Estimates for ideal, clean interfaces

| crystal | functional | work of separation [J/m²] |
|---|---|---|
| Fd-3m MgCu2(111) on Cmcm TiSi2(010) | estimated r2SCAN+rVV10 | 3.2 |